ML-r2SCAN+rVV10 with HSE06 band edges predicts that a V_{Te} center in strontium yttrium copper telluride SrYCuTe3 in Pnma, #62 (in the growth that favours it most) (remark: further charges may be stable) has a formation energy with Fermi level in mid gap of 2.89 eV. ML-r2SCAN with HSE06 band edges gives a N_{Zn} center in chalcopyrite ZnGeN2 (in the growth that favours it most) (remark: further charges may be stable) a formation energy with Fermi level in mid gap of 7.24 eV.